A fitted model's guesses for materials that may not exist:

Cu3La2Al4O12 (C2/m) by ML-r2SCAN+U => electron density-of-states effective mass 7.9 m_0